Estimated by a model fitted to DFT

Formula; Method; Remark; Work of separation [J/m²]
rhombohedral Ti5Al2C3(0001)/cubic NiAl(111) stack; surrogate r2SCAN+rVV10; -; 4.32
cubic MgPd(110)/hexagonal NbSi2(10-10) stack; surrogate r2SCAN+rVV10; -; 2.44
Cu3Au(111) deposited on Sn-terminated Ti2SnC(0001) (211 MAX type); surrogate r2SCAN+rVV10; this method has passed no lab check, and failed one on pairs that react; 2.38
cubic Ir(100)/cubic LaNi2(100) stack; surrogate r2SCAN+rVV10; -; 4.5
R-3m Ti5Al2C3(0001) on Fm-3m ScS(100); surrogate r2SCAN+rVV10; -; 2.4
P63/mmc Er(10-10) on I4/mcm W2B(001); surrogate r2SCAN+rVV10; -; 3.97
cubic TaIr3(111)/hexagonal Ru(0001) stack; surrogate r2SCAN+rVV10; -; 6.2
Pd(001) deposited on TaN(110) (rock salt structure); surrogate r2SCAN+rVV10; this method has passed no lab check, and failed one on pairs that react; 4.06